Surrogate-model predictions for possibly hypothetical materials.

[ML-r2SCAN shifted to the HSE06 gap] TiPdCa2O6 in P21/c, monoclinic: maximum theoretical PV efficiency for a 0.5-micrometer-thick absorber (direct absorption only) = 8.2 %